Machine-learning estimates, not calculations

estimated r2SCAN+rVV10 predicts that orthorhombic Pd₂B(110) grown on orthorhombic FeSe₂(010) (remark: this method failed a lab check: work of separation) has an interface separation energy of 1.35 J m-2.
estimated r2SCAN+rVV10 predicts that trigonal CdAs₂O₆(101̄0) grown on monoclinic TiS₃(001) has an interface separation energy of 0.3 J m-2.
estimated r2SCAN+rVV10 predicts that Cd(0001) in contact with rock salt-structured TiN(001) (remark: this method has passed no lab check, and failed one on pairs that react) has a work of interfacial separation per unit area of 0.94 J m-2.
estimated r2SCAN+rVV10 gives Fd-3m YNi2(100) on I41/amd MoB(001) an interface separation energy of 4.07 J m-2.
estimated r2SCAN+rVV10 predicts that Ir(001) in contact with calcium hexaboride-structured LaB₆(111) (remark: this method has passed no lab check, and failed one on pairs that react) has a work of interfacial separation per unit area of 3.62 J m-2.
estimated r2SCAN+rVV10 predicts that hexagonal LaGa₂(0001) grown on hexagonal Na₃P(0001) (remark: this method failed a lab check: work of separation) has an interface separation energy of 0.92 J m-2.
estimated r2SCAN+rVV10 gives tetragonal BaSrTi₂O₆(110) [perovskite (100)] grown on cubic LiBr(100) an interface separation energy of 0.95 J m-2.
estimated r2SCAN+rVV10 gives monoclinic NbSb₂(001) grown on trigonal Ti₃O(0001) an interface separation energy of 3.84 J m-2.
estimated r2SCAN+rVV10 predicts that I4/m Ti5Se4(100) on P-4m2 AlGaAs2(112) [zincblende (110)] (remark: this method failed a lab check: work of separation) has an interface separation energy of 0.39 J m-2.
estimated r2SCAN+rVV10 gives Fm-3m Ar(110) on Cmc21 Ca3Ti2O7(110) an interface separation energy of 0.15 J m-2.
estimated r2SCAN+rVV10 gives P6/mmm VB2(10-12) on I4/mmm TiAl3(001) an interface separation energy of 4.07 J m-2.
estimated r2SCAN+rVV10 predicts that MgCu2-type ScNi₂(100) grown on cubic pyrochlore Ca₂Ta₂O₇(100) (remark: this method failed a lab check: work of separation) has an interface separation energy of 1.25 J m-2.
estimated r2SCAN+rVV10 predicts that fcc Cu(100) grown on tetragonal NbP(103) has an interface separation energy of 2.88 J m-2.
estimated r2SCAN+rVV10 predicts that cubic TiIr₃(100) grown on cubic La(110) has an interface separation energy of 3.87 J m-2.
estimated r2SCAN+rVV10 gives cubic ThN(100) grown on orthorhombic PtGe(001) an interface separation energy of 2.27 J m-2.
estimated r2SCAN+rVV10 predicts that Pnma SrRuO3(010) on Fm-3m Pt(110) has an interface separation energy of 2.49 J m-2.